Machine-learning estimates, not calculations

With surrogate r²SCAN+rVV10, we obtain for a film of cubic K2Se(110) on trigonal Er2O2Se(01-11) a W_sep of 0.45 J m⁻².
With surrogate r²SCAN+rVV10, we obtain for I4/mcm Ir3Si(101) on I4/mmm WSi2(110) a W_sep of 4.7 J m⁻².
With surrogate r²SCAN+rVV10, we obtain for a film of hexagonal Ru(0001) on tetragonal Ta2B(101) a W_sep of 5.36 J m⁻².
Calculations on a film of C15 YNi2(100) on trigonal HfTe2(0001) with surrogate r²SCAN+rVV10 yield a W_sep of 1.45 J m⁻².
With surrogate r²SCAN+rVV10, we obtain for a film of CsCl-type TbZn(110) on cubic Ho2O3(110) (remark: this method failed a lab check: work of separation) a W_sep of 2.13 J m⁻².
With surrogate r²SCAN+rVV10, we obtain for Pm-3m MgPd(111) on Fm-3m HfB12(100) a W_sep of 3.11 J m⁻².
With surrogate r²SCAN+rVV10, we obtain for a film of tetragonal TaP(103) on orthorhombic VB(010) a W_sep of 3.93 J m⁻².
With surrogate r²SCAN+rVV10, we obtain for a film of orthorhombic Ir3Si4(100) on orthorhombic PtGe(101) a W_sep of 2.83 J m⁻².
With surrogate r²SCAN+rVV10, we obtain for a film of tetragonal TaP(001) on rock-salt TbTe(100) a W_sep of 2.34 J m⁻².
Calculations on P63mc BeO(10-10) on F-43m YNiBi(110) with surrogate r²SCAN+rVV10 yield a W_sep of 0.91 J m⁻².
With surrogate r²SCAN+rVV10, we obtain for a film of rhombohedral GeTe(11-20) on orthorhombic LaYO3(100) a W_sep of 1.06 J m⁻².
With surrogate r²SCAN+rVV10, we obtain for a film of orthorhombic LaGaO3(001) on cubic GaAs(110) a W_sep of 1.48 J m⁻².
With surrogate r²SCAN+rVV10, we obtain for a film of tetragonal NbP(103) on anti-Ruddlesden-Popper Ca4P2O(001) (remark: this method failed a lab check: work of separation) a W_sep of 0.92 J m⁻².
With surrogate r²SCAN+rVV10, we obtain for a film of cubic MgSe(100) on cubic SrN2O6(100) a W_sep of 0.37 J m⁻².
With surrogate r²SCAN+rVV10, we obtain for a film of rhombohedral LaAlO3(11-20) on antifluorite K2S(110) a W_sep of 0.76 J m⁻².
Calculations on a film of spinel Co3O4(100) on cubic CaS(100) with surrogate r²SCAN+rVV10 yield a W_sep of 1.82 J m⁻².